# Neural-network predictions for materials that may not exist

## rhombohedral Rh7Mn9Li6O32 (space group R-3m, #166)
ML-r2SCAN+U results
ΔHf: -1.69 eV/atom

## ZnTiO3 (space group R-3), Re on Ti's site
ML-DD-RSH-CAM results
remark: further charges may be stable
(−/0) acceptor level above the valence band: 4.76 eV

## monoclinic Ga2BaSi2O8 (space group C2/c, #15), F at the O position
ML-r2SCAN with HSE06 band edges results
remark: further charges may be stable
(0/+) donor level above the valence band: 4.32 eV

## 1L SnSe/VS2 interface
ML-r2SCAN+rVV10 results
rigid work of separation: 0.42 J m⁻²

## cubic RhRu3 (space group Pm-3n, #223), (111) facet
ML-r2SCAN+rVV10 results
work function Φ: 5.04 eV

## cubic Al8Nb4Mn33Ba21 (space group P-43m, #215)
ML-r²SCAN results
Drude plasma frequency: 1.07 eV

## trigonal PbZrHfS6 (space group P-31m, #162)
ML-HSE06 results
estimated electronic band gap: 1.03 eV

## Si0.875Ge0.125/Ge0.9375Sn0.0625 on Si0.75Ge0.25(001)
ML-HSE06+SOC results
remark: this method failed a lab check
valence-band edge of Si0.875Ge0.125 above that of Ge0.9375Sn0.0625: -1.01 eV

## R-3m B6P (10-11)/R-3m CdCN2 (11-20) interface
ML-r2SCAN+rVV10 with HSE06 band edges results
valence-band edge of B6P above that of CdCN2: 0.57 eV

## orthorhombic Sn4Tb4Ge3P (space group Cmmm, #65), neutral Tb-site vacancy, terbium-rich environment
ML-r²SCAN results
defect formation enthalpy ΔHf: 4.27 eV

## FeOF (space group P4/nmm), F and O on each other's sites, charge: 0
ML-r²SCAN results
energy required to interchange two atoms on nearby lattice sites: 0.65 eV

## hexagonal Ta7NdO19 (space group P-6c2, #188)
ML-r2SCAN+rVV10 results
rigidity modulus: 53 GPa